Output of a DFT surrogate for real and hypothetical materials (not first-principles results).

With ML-r²SCAN shifted to the HSE06 gap with spin–orbit coupling, we obtain for TlBi(PO3)I3 [P21/c] a long-wavelength refractive-index anisotropy of 0.082.
Calculations on ordered Mg₀.₇₅Cd₀.₂₅Ga₂O₄ [P4̄m2, tetragonal] with ML-r²SCAN shifted to the HSE06 gap yield a long-wavelength refractive-index anisotropy of 0.0045.
Calculations on Gd₂H₄Te [R3̄m, rhombohedral] with ML-r²SCAN shifted to the HSE06 gap yield a long-wavelength refractive-index anisotropy of 0.079.
Calculations on Nd₂Mg₃Cu₈Ge₃Se₁₆ [I4̄2m, tetragonal] with ML-r²SCAN shifted to the HSE06 gap yield a long-wavelength refractive-index anisotropy of 0.048.
Calculations on AlI₂Cl [P1, triclinic] with ML-r²SCAN shifted to the HSE06 gap with spin–orbit coupling yield a long-wavelength refractive-index anisotropy of 0.098.
Calculations on ZnGaTiO₄ [P4₁22, tetragonal] with ML-r²SCAN+U shifted to the HSE06 gap yield a long-wavelength refractive-index anisotropy of 0.035.
Calculations on BaAu₄O₈F₄ [P1, triclinic] with ML-r²SCAN+U shifted to the HSE06 gap yield a long-wavelength refractive-index anisotropy of 0.38.
With ML-r²SCAN+U shifted to the HSE06 gap, we obtain for double perovskite neodymium magnesium titanate a long-wavelength refractive-index anisotropy of 0.037.
With ML-r²SCAN+rVV10 shifted to the HSE06 gap, we obtain for LiZnAgBr₄ [C2/m, monoclinic] a long-wavelength refractive-index anisotropy of 0.040.
With ML-r²SCAN+U shifted to the HSE06 gap, we obtain for NaBaV₂O₆ [C2/c, monoclinic] a long-wavelength refractive-index anisotropy of 0.172.
With ML-r²SCAN+U shifted to the HSE06 gap, we obtain for Rb₂KCrO₄ [Cc, monoclinic] a long-wavelength refractive-index anisotropy of 0.0271.
With ML-r²SCAN shifted to the HSE06 gap, we obtain for BaHo₂MgO₅ [Pnma, orthorhombic] a long-wavelength refractive-index anisotropy of 0.0182.